Approximate values: calculated results with some random noise added.

Next is the phosphorus dopant replacing silicon at film site 4, next to 5 Ti and 3 Si atoms, in sample 14 of an amorphous Ti0.50Si0.50 contact to silicon, where approximate HSE06 + spin-orbit coupling puts the ΔSBH for electrons at 0.1 eV.
If you need the metastable E(-/2-) - E_VBM for a Ta–Y defect pair (Ta_{Hf}–Y_{Hf}) in ordered Hf0.5Zr0.5O2 (Pc, No. 7, alloy in an ordered configuration), approximate DFT-r2SCAN gives 4.16 eV.
When the Ge/Si(110) heterostructure with an interfacial Ge or Si atom replaced by Ga (1.59·10¹⁴ at./cm²) is treated with approximate DFT-HSE06, the impurity energy at the interface relative to the Si interior is about -0.53 eV.
Result for a Nb–Sr defect pair (Nb_{Hf}–Sr_{Hf}) in monoclinic hafnium oxide, approximate PBE0 level, binding energy for Nb_{Hf}′ + Sr_{Hf}′′ → (Nb_{Hf}–Sr_{Hf})′′′ (isolated defects minus complex): about -0.50 eV.
Going by approximate DFT-r2SCAN, the unrelaxed work of adhesion for a film of largely disordered CdSc on ZrO2, with 2 interfacial O atoms per nm² (remark: a learned potential made the glass) should be about 4.43 J/m2.
For the binding energy for Te_{As}^• + V_{In}′′ → (Te_{As}–V_{In})′ (isolated defects minus complex) for a Te–vacancy defect pair (Te_{As}–V_{In}) in CuAu-I ordered In0.5Ga0.5As (alloy in an ordered configuration) (remark: v_In can rearrange into a lower defect), the approximate DFT-r2SCAN value is 1.1 eV.
Note on N in place of As or P at the interface of In0.5Ga0.5P on GaAs(001) (1.56×10¹⁴ per cm²): E_seg (relative to bulk GaAs) with approximate DFT-r2SCAN is about -0.24 eV.
The predicted binding energy for neutral pair from neutral constituents (isolated defects minus complex) for a C–Ta defect pair (C_{S}–Ta_{Mo}) in molybdenite (molybdenum disulfide) (P63/mmc, No. 194), using approximate DFT-HSE06, is about -0.1 eV.
As for Cu Σ11(113) GB + S_Cu (loose site, 2× cell), the average segregation energy per defect with approximate r2SCAN (Ansatz, on a learned potential's structure, mesh ang: 32) comes out at -0.35 eV.
